Learned estimates of DFT results for materials that may not exist:

1. non-crystalline In0.69Al0.21Zr0.1O1.55: ML-r2SCAN+rVV10 (remark: a learned potential made the glass) formation energy -2.3 eV/atom
2. Ba8AgP5 [P21/m], at 300 K: ML-r²SCAN isotopically pure lattice thermal conductivity 0.8 W/(m K)
3. non-crystalline As23Ge16Sb19Se42: ML-r²SCAN (remark: a learned potential made the glass) static dielectric constant 17
4. orthorhombic Ba4 Bi1 In3 [No. 25]: ML-r²SCAN shear modulus 14 GPa
5. tetragonal Au3 Tl5(001) [No. 140]: ML-r2SCAN+rVV10 surface energy 0.6 J/m2
6. monolayer MoS2 on ZrN(100): ML-r2SCAN+rVV10 with HSE06 band edges (remark: this method failed a lab check) electron barrier 0.2 eV
7. Ni2B contact to AlSb(001): ML-r2SCAN with HSE06 band edges (remark: this method failed a lab check) electron barrier 1.0 eV
8. Ni(001) on LaAlO3(10−10) (rhombohedral perovskite structure): ML-r2SCAN+rVV10 with HSE06 band edges electron barrier 2.0 eV